Surrogate-model predictions

Crystal; Theory; Remark; Ideal work of separation [J/m2]
δ-NbN(100)/hexagonal Pt2Ge(10-10) stack; ML-r2SCAN+rVV10; -; 2.36
Cmcm ScGe(010) on Cmcm CaPtO3(001); ML-r2SCAN+rVV10; this method failed a lab check: work of separation; 3.2
CoAl(110)/rock salt-structured NaF(110) stack; ML-r2SCAN+rVV10; this method failed a lab check: a work of adhesion's change between two substrates; 0.6
tetragonal NbAs(101)/tetragonal Cs2HgO2(001) stack; ML-r2SCAN+rVV10; this method failed a lab check: work of separation; 0.38